Machine-learning estimates, not calculations

We ran ML-HSE06 on a nearest-neighbor pair of Ti substituting for Hf and Na replacing a Hf atom in polar orthorhombic HfO2 and found that its binding energy for all-neutral constituents is 0.52 eV.
When the Ge_Si-Se_Si complex in 4H-SiC is calculated with ML-HSE06 (remark: shallow levels aren't counted), the +1/0 thermodynamic level (from VBM) is 2.18 eV.
When the P_Al-H_i complex in theta-Al2O3 in C2/m is calculated with surrogate HSE06, the binding energy of the neutral pair is 2.63 eV.
When In substituting for Al and an extra N atom between lattice sites on neighbouring sites in w-AlN is calculated with ML-HSE06 (remark: shallow levels aren't counted), the position of the 0/-1 level above the VBM is 2.67 eV.
When interstitial germanium paired with a nitrogen atom at an interstitial site in Ge-I is calculated with surrogate HSE06, the energy released by the reaction Ge_i(+2) + N_i(-1) → Ge_i–N_i(+1) is 2.28 eV.
We ran surrogate HSE06 on interstitial O beside Cu in place of one Zn atom in wurtzite ZnO in P63mc and found that its binding energy (attraction positive) for Cu_Zn(0) + O_i(0) → Cu_Zn–O_i(0) is 0.38 eV.
We ran ML-predicted HSE06 on a nearest-neighbor pair of interstitial potassium and fluorine substituting for nitrogen in cubic BN and found that its pair binding energy (F_N(-1) + K_i(+1) → F_N–K_i(0)) is 2.09 eV.
When Ba on Si's site next to P on O's site in α-quartz SiO2 is calculated with estimated HSE06, the fixed-charge binding energy (q = 0) is 4.9 eV.
When Mo on the Ga sublattice as a nearest neighbour of substitutional In on the Ga site in wurtzite GaN is calculated with surrogate HSE06, the binding energy of the +3 complex is -0.04 eV.
When Ti at a site normally held by Ga with substitutional Na on the Ga site as its nearest neighbour in beta-Ga2O3 in C2/m is calculated with estimated HSE06, the charge-conserving binding energy for Na_Ga(+1) + Ti_Ga(+1) → Na_Ga–Ti_Ga(+2) is 0.09 eV.
When F on O's site next to interstitial C in HfZrO4 in Pc (an ordered alloy) is calculated with estimated HSE06 (remark: shallow levels aren't counted), the E_C − ε(+3/+2) is 2.73 eV.
We ran ML-estimated HSE06 on Al substituting for Zr and Ta substituting for Zr on neighbouring sites in monoclinic ZrO2 in P21/c and found that its pair binding energy for a Fermi level at mid-gap is 0.34 eV.
When I_C + V_C complex with charge -1 in C in Fd-3m (diamond-cubic) is calculated with surrogate r2SCAN, the migration barrier is 9.74 eV.
When a H interstitial defect neighboring a vanadium interstitial defect in C-type Sc2O3 is calculated with ML-estimated HSE06 (remark: shallow levels aren't counted), the (4+/3+) defect level above the top of the valence band is 2.15 eV.
When Ca at a Mg site paired with Sc on the Mg site in rock-salt MgO is calculated with estimated HSE06, the binding energy for Ca_Mg(0) + Sc_Mg(+1) → Ca_Mg–Sc_Mg(+1) is -0.03 eV.
We ran surrogate HSE06 on a single Te atom replacing O adjacent to W substituting for In in bixbyite In2O3 (remark: shallow levels aren't counted) and found that its +5/+3 charge-state transition energy above the VBM is 0.53 eV.